Surrogate-model predictions

We ran ML-estimated hybrid DFT (HSE06) on a tin–nickel defect pair (Sn_Al–Niᵢ) in aluminum nitride (AlN) (remark: shallow levels aren't counted) and found that its charge-state transition level (3+/2+) referenced to the VBM is 0.4 eV.
We ran estimated hybrid DFT (HSE06) on Cu on Hf's site next to interstitial F in monoclinic HfO2 [P21/c] (remark: shallow levels aren't counted) and found that its charge-state transition level (3−/4−) referenced to the VBM is 3.47 eV.
When Hf on Ga's site next to Mn on Ga's site in wurtzite GaN [P63mc] is calculated with ML-estimated hybrid DFT (HSE06) (remark: shallow levels aren't counted), the charge-state transition level (+/0) referenced to the VBM is 1.2 eV.
We ran ML-estimated hybrid DFT (HSE06) on Cu on Al's site next to interstitial O in alpha-Al2O3 [R-3c] (remark: shallow levels aren't counted) and found that its charge-state transition level (2+/+) referenced to the VBM is 0.3 eV.